Estimates for ideal, clean interfaces

| crystal | theory | remark | ideal work of separation [J m⁻²] |
|---|---|---|---|
| Re (0001)/β-YF3-structured YF3 (111) | estimated r²SCAN+rVV10 | this method failed a lab check: a work of adhesion's change between two substrates | 0.7 |
| R-3c Fe2O3(10-11) on I4/mmm Sr4As2O(001) | estimated r²SCAN+rVV10 | - | 1.7 |
| tetragonal Ta2B (001)/tetragonal Zr3Te (100) stack | estimated r²SCAN+rVV10 | - | 3.4 |
| Cmcm Pd3Te2(010) on I4/mmm SnF4(001) | estimated r²SCAN+rVV10 | this method failed a lab check: work of separation | 0.5 |
| cubic ThN (111)/hexagonal HfB2 (10-11) stack | estimated r²SCAN+rVV10 | - | 3.1 |
| tetragonal NdSF (001)/cubic HgF2 (111) stack | estimated r²SCAN+rVV10 | - | 1.4 |
| cubic MgSc2S4 (100)/cubic Cu3NbS4 (100) stack | estimated r²SCAN+rVV10 | - | 0.6 |
| TiAl (101)/Ti-terminated 211 MAX-structured Ti2GaC (0001) | estimated r²SCAN+rVV10 | this method has passed no lab check, and failed one on pairs that react | 4 |
| orthorhombic V2C (110)/tetragonal VNi3 (001) stack | estimated r²SCAN+rVV10 | - | 5 |
| tetragonal Sn (110)/hexagonal Tl (0001) stack | estimated r²SCAN+rVV10 | - | 1 |
| hexagonal Zr (10-11)/orthorhombic Rh2S3 (010) stack | estimated r²SCAN+rVV10 | this method failed a lab check: work of separation | 4.5 |
| tetragonal Y2BiO2 (101)/cubic Cu (111) stack | estimated r²SCAN+rVV10 | - | 1.4 |
| W (110) (Im-3m)/cubic Si (110) stack | estimated r²SCAN+rVV10 | this method failed a lab check: work of separation | 4.2 |
| P63mc MoN(10-10) on P6/mmm LaZn5(10-10) | estimated r²SCAN+rVV10 | - | 3.1 |
| tetragonal InGaAs2 (112) [zincblende (110)]/monoclinic Ba2ZnO3 (001) stack | estimated r²SCAN+rVV10 | - | 1.3 |
| tetragonal CoGa3 (001)/cubic ZnSe2 (110) stack | estimated r²SCAN+rVV10 | this method failed a lab check: work of separation | 1.9 |